IrLaSb [P-62m, no. 189] by ML-r²SCAN → estimated bandgap 0.00 eV
CrFeO4Zn [P4122, no. 91] by ML-r2SCAN+U (remark: without LO-TO splitting) → highest Γ-point phonon frequency 686 cm^-1
h-dysprosium ferrite, (10-10) surface plane by ML-r²SCAN → surface formation energy 1.18 J/m^2
Sr3Te9U2 [R-3c, no. 167] by ML-r2SCAN and HSE06 → static ε_r 18.7
β-anhydrous magnesium sulfate, (101) surface plane by ML-r²SCAN → surface formation energy 0.58 J/m^2
KMg6S8Tl [Fm-3m, no. 225] by ML-r²SCAN → enthalpy of formation -1.35 eV per atom
SrPd2Ca [Pmmn] by ML-r²SCAN → enthalpy of formation -0.61 eV per atom
Sr7Ge3O2 [Cmmm] by ML-r²SCAN → Drude plasma frequency 1.64 eV
GaSn3 [I-42d, no. 122] by ML-r2SCAN+rVV10 → modulus of elasticity in shear 16.8 GPa
AsCa5Sb [P4/mmm, no. 123], (112) surface plane by ML-r2SCAN+rVV10 → surface formation energy 0.63 J/m^2
Pd2Ru [C2/m, no. 12] by ML-r²SCAN → enthalpy of formation 0.10 eV per atom
Al5Ga3Mg10O25Rh2 [P1, no. 1] by ML-HSE06 → estimated bandgap 4.06 eV
Cs2In3O18RbTi6 [Cmcm, no. 63], (131) surface plane, from the bulk band edges by ML-r²SCAN → E_vac − E_VBM 6.49 eV
a-Hf-Si-O-N (cation ratio Hf:Si = 94:6, N/(N+O) = 0.29) by ML-r2SCAN+rVV10 (remark: a learned potential made the glass) → formation energy -3.07 eV per atom
Ga3IrLa3 [C2/m, no. 12] by ML-r²SCAN → Drude plasma frequency 2.25 eV
F8OSb2 [R-3, no. 148] by ML-r2SCAN+rVV10 → hole effective mass 19.3 m0
Br11IRb4TiZn2 [C2/m, no. 12] by ML-r2SCAN+rVV10 → CBM effective mass 5.2 m0
Br6Mn2Ru [P-31m, no. 162] by ML-r²SCAN → enthalpy of formation -0.87 eV per atom
B2Rh5TcY2 [I4/mmm, no. 139], (110) surface plane by ML-r²SCAN → surface formation energy 2.07 J/m^2
ZnCdSe (43.75% Zn)/InP, (001) orientation, at the in-plane lattice constant of GaAs by ML-HSE06+SOC (remark: this method failed a lab check) → conduction-band edge of InP above that of Zn0.4375Cd0.5625Se 0.17 eV
C10H14N2O2S [P-1] by ML-r2SCAN+rVV10 → modulus of elasticity in shear 5.6 GPa
Sc2MnZn6 [P-3m1], (0001) surface by ML-r²SCAN → surface formation energy 1.31 J/m^2
Cu(111)/SiO2(100) (rutile type) by ML-r2SCAN+rVV10 with HSE06 band edges → barrier height Φ_Bn 2.47 eV
Cu(111)/bismite-type Bi2O3(010) by ML-r2SCAN+rVV10 with HSE06 band edges → barrier height Φ_Bn 1.25 eV